compound & space group & case & functional & remark & result \\
\hline
Co₀.₆₃Al₀.₂₃Ta₀.₁₄ metallic glass & - & - & ML-r²SCAN & a learned potential made the glass & mass per unit volume 9.15 g/cm³ \\
SrLu₄Al₂Ge₆Au₇(101̄) surface & P2, no. 3 & - & ML-r²SCAN & - & work function 3.99 eV \\
β-Ga₂O₃ (100) contacted by TaV₂ & - & - & ML-r²SCAN & - & energy per unit interface area -1.38 J/m² \\
CuAlO₂ (011̄2) [R3̄m] on top of CdF₂ (110) [Fm3̄m] & - & - & ML-r2SCAN+rVV10 with HSE06 band edges & - & VBO (film − the substrate) 4.16 eV \\
a-AlYHfOxNy (Al:Y:Hf = 68:16:16, O:N = 50:50) & - & - & ML-r²SCAN & a learned potential made the glass & DC dielectric constant 13.6 \\
BaNi₂Mn & Pmmn, no. 59 & - & ML-r²SCAN & - & electrical resistivity at 300 K 32.3 μΩ cm \\
KNbO₃–SrZr₀.₂₅Ti₀.₇₅O₃ heterointerface on Ba₀.₅Pb₀.₅SnO₃(001) & - & - & an ML model of a dielectric-dependent hybrid + spin-orbit coupling & this method failed a lab check & CBO (second layer − the first layer) 0.65 eV \\
β-Al₁.₅In₀.₅O₃–β-Al₀.₇₅Ga₁.₂₅O₃ heterointerface on β-Al₀.₅Ga₁.₅O₃(001) & - & - & an ML model of a dielectric-dependent hybrid + spin-orbit coupling & this method failed a lab check & CBO (second layer − the first layer) -0.12 eV \\
K₄Y₄Ti₂GaN₉ & P1̄, no. 2 & Yᵢ diffusion, ion charge: 3, path: the easiest & ML-r2SCAN on a learned potential's paths & - & activation barrier for hopping 1.32 eV \\
BaRu₃O₁₂ & R3c, no. 161 & - & ML-HSE & - & predicted band gap 0.29 eV \\
K₉VNi₂O₁₂ & P6₁22, no. 178 & - & ML-r²SCAN & - & formation energy from the elements -1.59 eV per atom \\
FeB₈(AsO₄)₉ & C2, no. 5 & - & ML-r2SCAN+U & - & formation energy from the elements -1.87 eV per atom \\